ML estimates for real and hypothetical materials (not calculations).

formula  symmetry  system  method  remark  result
U4Zr5C9  C2/m  -  ML-r²SCAN  -  reflectance (650 nm) 45 %
TbGeSe3  P21/c  at 300 K  ML-r²SCAN  -  median speed (heat carriers) 1.7 km/s
TiNbWZn  P4mm  -  ML-r²SCAN  probably metallic, and in good metals electrons carry most of the heat  minimum lattice thermal conductivity 0.80 W/(m K)
Sr6ScGa(BO3)6  R-3  -  ML-r2SCAN + SOC  -  conduction spin splitting 0 meV
Li4La3Pt4  Immm  -  ML-r²SCAN  -  wavelength (dip in reflectance) 499 nm
ZnMo8O10  I4_1  -  ML-r2SCAN+U  -  distance to the next conduction band of its spin 0.0 eV
GaFe2Te6  F-43m  -  ML-r2SCAN+rVV10  -  cohesive energy with spin-orbit coupling 3.0 eV/atom
Sc6Ta2Fe4Si4C3  P4/mmm  -  ML-r²SCAN  -  formation energy with spin-orbit coupling -0.6 eV/atom
RbLaGeSe4  P2_1/m  -  ML-r2SCAN+rVV10 shifted to the HSE06 gap  -  direct absorption at 589 nm 0 per μm
Ca3AuIn2  P4/mmm  -  ML-r²SCAN  -  elastic constant (C66) 35 GPa
MgAl2Sb2  Pmn21  -  ML-GGA-PBEsol  -  volume 26 Å³ per atom
Y2Mn2Te5  C2/m  -  ML-r2SCAN+rVV10  -  transverse sound speed 2.0 km/s
Sc6AlAs2Pd3  C2/m  -  ML-r²SCAN  -  states at Fermi level with spin-orbit coupling 0.51 per eV per atom
Ta2NbCd6Ru3O18  Cmmm  -  ML-r²SCAN  -  reflectance (dip in reflectance) 19 %
Pr3HfAs2F7  R3m  -  ML-r2SCAN shifted to the HSE06 gap  -  refractive index at long wavelengths 2.7
Cs2YUSe4  P2/m  -  ML-r2SCAN+rVV10 shifted to the HSE06 gap  -  onset of direct absorption at 10 per μm 1.6 eV
Cs9Ra4Bi3Sb4Se20  P-1  -  ML-r2SCAN+rVV10 shifted to the HSE06 gap  -  onset of direct absorption at 1 per μm 2.2 eV
TlHBr  Immm  -  ML-r2SCAN+rVV10  -  formation energy with spin-orbit coupling -0.5 eV/atom
Mo2GaB  P6_3/mmc  -  ML-r²SCAN  -  interband ε2 (0.75 eV) 27
In2GeF6  Fmmm  -  ML-r2SCAN+rVV10 shifted to the HSE06 gap  -  direct absorption at 589 nm 0 per μm
BaSn3Co2  Cmcm  -  ML-r²SCAN  -  cohesive energy 3.7 eV/atom
aluminum arsenide  F-43m  vacant As site  ML-HSE  further charges may be stable  transition level below conduction band (0/-1) 0.6 eV
InMo4Se8  F-43m  -  ML-r²SCAN  -  predicted gap slope with log volume 1.1 eV
CaNiAu5  I-4m2  -  ML-r²SCAN  -  mean sound speed 1.6 km/s
C16H20BrNO2  P-1  -  ML-r2SCAN+rVV10 shifted to the HSE06 gap  -  birefringence at 589 nm 0.3
Ca2Sc2CuTi3O12  P-1  -  ML-r²SCAN  -  density 4.1 g/cm³
LiEu(SiO3)2  C2/c  -  ML-r²SCAN  -  magnetisation 0.61 T
YGd  P63/mmc  -  ML-r²SCAN  -  Young's modulus 64 GPa
Rb2HgO2(001) (I4/mmm)/MoTe2(0001) (P6_3/mmc) heterojunction  -  -  ML-r2SCAN+rVV10 with HSE06 band edges  -  conduction offset (film less substrate) 2.4 eV
Sc3InGaAg3Au8  Immm  -  ML-r²SCAN  -  interband ε2 (0.75 eV) 62
RbRuF5  Pmmn  -  ML-r²SCAN  -  distance to the next valence band of its spin 0.01 eV
La4RuIn12  Im-3m  -  ML-r²SCAN  -  mean sound speed 2.4 km/s